Machine-learning estimates, not calculations

bixbyite In2O3 (Ia-3), In_i-Na_i pair by ML-estimated HSE06 (remark: shallow levels aren't counted) -> transition level for +2/0 relative to the VBM 2.59 eV
4H-SiC, nearest-neighbour pair of an interstitial N atom and one Se atom in place of a host C atom by surrogate HSE06 (remark: shallow levels aren't counted) -> thermodynamic +3/+2 level above the valence band 0.17 eV
monoclinic HfO2, P_O-Sr_Hf complex by ML-estimated HSE06 (remark: shallow levels aren't counted) -> ε(+3/+1) referenced to the valence band edge 2.49 eV
monoclinic ZrO2, Fe substituting for Zr paired with Ge in place of one Zr atom by ML-estimated HSE06 (remark: shallow levels aren't counted) -> +2/+1 level, VBM-referenced 0.42 eV
α-Al2O3 (R-3c), 1NN complex of substitutional Te on the O site with one Sr atom in place of a host Al atom by surrogate HSE06 (remark: shallow levels aren't counted) -> (+3/+1) level measured from the valence band maximum 1.58 eV
wurtzite AlN, Mn on Al's site next to Si on N's site by estimated HSE06 (remark: shallow levels aren't counted) -> position of the 0/-1 level above the VBM 2.9 eV
diamond cubic Si (Fd-3m), Sb on Si's site next to interstitial vanadium (V, which isn't a vacancy) by surrogate HSE06 hybrid DFT (remark: shallow levels aren't counted) -> E(+1/0) - E_VBM 0.95 eV
cubic GaAs, interstitial Cl paired with an extra Mn atom between lattice sites at nearest-neighbour distance by ML-estimated HSE06 (remark: shallow levels aren't counted) -> (+1/0) level measured from the valence band maximum 0.63 eV
rhombohedral LaAlO3 (R-3c), C_O-V_La pair by ML-estimated HSE06 (remark: shallow levels aren't counted) -> thermodynamic -3/-4 level above the valence band 3.72 eV
wurtzite GaN, Y on Ga's site next to a vacancy of N by ML-estimated HSE06 (remark: shallow levels aren't counted) -> position of the 0/-1 level above the VBM 3.1 eV
β-Ga2O3, Si_Ga substitutional defect and Mn at an interstitial site on neighbouring sites by surrogate HSE06 (remark: shallow levels aren't counted) -> thermodynamic +3/+2 level above the valence band 2.27 eV
α-quartz SiO2, one B atom in place of a host Si atom paired with Nb occupying one Si site at nearest-neighbour distance by ML-HSE06 (remark: shallow levels aren't counted) -> +1/0 thermodynamic level (from VBM) 0.81 eV